| Crystal | Symmetry | Method | Remark | Estimated band gap E$_g$ [eV] |
|---|---|---|---|---|
| Sc$_3$TmO$_6$ | C2 | ML-GW (G0W0 from r2SCAN) | 4f levels left out | 6.33 |